Estimated by a model fitted to DFT

film of Ni3Se2(11-20) on SiC(111)A (F-43m) | ML-predicted r²SCAN+rVV10 (remark: this method failed a lab check: work of separation) | interface separation energy 3.67 J/m²
film of Nb3B4(001) on LiCl(100) | ML-predicted r²SCAN+rVV10 (remark: this method failed a lab check: work of separation) | interface separation energy 0.45 J/m²
film of ScAl3(100) on Nb4N5(100) | ML-predicted r²SCAN+rVV10 | interface separation energy 2.56 J/m²
film of Hf(10-11) on Ba2In2O5(100) | ML-predicted r²SCAN+rVV10 (remark: this method failed a lab check: work of separation) | interface separation energy 4.35 J/m²
film of CuAu(110) on FeNi3(111) | ML-predicted r²SCAN+rVV10 | interface separation energy 3.52 J/m²
film of PdTe2(0001) on Cs2P3(111) | ML-predicted r²SCAN+rVV10 (remark: this method failed a lab check: work of separation) | interface separation energy 0.43 J/m²
film of Ti3AlC(100) on InPO4(112) | ML-predicted r²SCAN+rVV10 (remark: this method failed a lab check: work of separation) | interface separation energy 2.28 J/m²
film of In(110) on CaMg2Bi2(0001) | ML-predicted r²SCAN+rVV10 (remark: this method failed a lab check: work of separation) | interface separation energy 0.73 J/m²
P63/mmc Hf(0001) on Fm-3m ScAs(100) | ML-predicted r²SCAN+rVV10 | interface separation energy 2.73 J/m²
film of Ti(0001) on FePt(001) | ML-predicted r²SCAN+rVV10 | interface separation energy 6.16 J/m²
film of VRh3(100) on Ni3S2(10-11) | ML-predicted r²SCAN+rVV10 | interface separation energy 3.31 J/m²
film of LaRh(010) on MnIr(110) | ML-predicted r²SCAN+rVV10 | interface separation energy 2.77 J/m²